Q: What does ML-r2SCAN give for AlSiIr₁₇Os₃W₁₄ (R3̄m, rhombohedral)?
A: The C33 is 596 GPa.